## ErH2 on Ga2AsSb(001)
ML-r2SCAN with HSE06 band edges results
remark: this method failed a lab check; 4f levels left out
electron barrier: -0.12 eV

## GdB6 on β-Ga2O3(010)
ML-r2SCAN with HSE06 band edges results
remark: this method failed a lab check; 4f levels left out
electron barrier: 0.08 eV